Values estimated by a neural network for possibly hypothetical materials.

Within ML-r2SCAN+rVV10, BaY2S4 (Cmcm) (at 300 K) is found to have a phonon thermal conductivity (κph) of 4 W/mK. Ca3BiAlO6 (No. 14) (absolute temperature 300 K) was studied in ML-r2SCAN meta-GGA, where its phonon thermal conductivity (κph) equals 3.1 W/mK. Within ML-r2SCAN+rVV10, BaAl2Te4 (No. 125) (absolute temperature 300 K) is found to have a phonon thermal conductivity (κph) of 2.2 W/mK. BaSbPO6 (No. 149) (absolute temperature 300 K) was studied in ML-r2SCAN meta-GGA, where its phonon thermal conductivity (κph) equals 8 W/mK. SrCd(CrO4)2 (No. 148) (absolute temperature 300 K) was studied in ML-r2SCAN meta-GGA, where its phonon thermal conductivity (κph) equals 1.0 W/mK. MgIn2SnN4 (No. 40) (absolute temperature 300 K) was studied in ML-r2SCAN meta-GGA, where its phonon thermal conductivity (κph) equals 47 W/mK. BaV4Ag2Pd6S18 (No. 164) (absolute temperature 300 K) was studied in ML-r2SCAN+rVV10, where its phonon thermal conductivity (κph) equals 0.8 W/mK. Ba2GeTe3 (I4/m) (at 300 K) was studied in ML-r2SCAN+rVV10, where its phonon thermal conductivity (κph) equals 0.7 W/mK. Within ML-r2SCAN meta-GGA, Ba3SrMnO6 (R-3c) (at 300 K) is found to have a phonon thermal conductivity (κph) of 5 W/mK. Within ML-r2SCAN meta-GGA, Ba2DyNbO6 (P21/c) (at 300 K) is found to have a phonon thermal conductivity (κph) of 1.8 W/mK. Within ML-r2SCAN+rVV10, Sn3GeS6 (No. 11) (absolute temperature 300 K) is found to have a phonon thermal conductivity (κph) of 1.1 W/mK. Within ML-r2SCAN meta-GGA, Lu3AsO6 (No. 36) (absolute temperature 300 K) is found to have a phonon thermal conductivity (κph) of 3.2 W/mK. Tb2Zn(SO4)2(TeO3)2 (No. 2) (absolute temperature 300 K) was studied in ML-r2SCAN meta-GGA, where its phonon thermal conductivity (κph) equals 1.6 W/mK. Within ML-r2SCAN meta-GGA, Au3F8 (P21/c) (at 300 K) is found to have a phonon thermal conductivity (κph) of 1.5 W/mK. Within ML-r2SCAN+U, Ba4Fe6O13 (No. 14) (absolute temperature 300 K) is found to have a phonon thermal conductivity (κph) of 1.7 W/mK. Within ML-r2SCAN+rVV10, Rb3BP2 (C2/c) (at 300 K) is found to have a phonon thermal conductivity (κph) of 0.7 W/mK. Zn3TeSe2 (No. 9) (absolute temperature 300 K) was studied in ML-r2SCAN+rVV10, where its phonon thermal conductivity (κph) equals 12 W/mK. Within ML-r2SCAN meta-GGA, Ba6Co(CN2)2N3 (No. 18) (absolute temperature 300 K) is found to have a phonon thermal conductivity (κph) of 1.0 W/mK. barium manganese niobate (Ba3MnNb2O9) (No. 186) (absolute temperature 300 K) was studied in ML-r2SCAN+U, where its phonon thermal conductivity (κph) equals 2.1 W/mK. Within ML-r2SCAN meta-GGA, Ba6Ti3Te2O18 (P21) (at 300 K) is found to have a phonon thermal conductivity (κph) of 1.6 W/mK. Within ML-r2SCAN meta-GGA, RbBiS2 (No. 59) (absolute temperature 300 K) is found to have a phonon thermal conductivity (κph) of 1.1 W/mK. FrAgS (Cmcm) (at 300 K) was studied in ML-r2SCAN+rVV10, where its phonon thermal conductivity (κph) equals 0.9 W/mK. yttrium(III) chloride (YCl3) (No. 148) (absolute temperature 300 K) was studied in ML-r2SCAN+rVV10, where its phonon thermal conductivity (κph) equals 1.1 W/mK. Within ML-r2SCAN+U, Ba4RhNbSe8 (No. 65) (absolute temperature 300 K) is found to have a phonon thermal conductivity (κph) of 1.0 W/mK.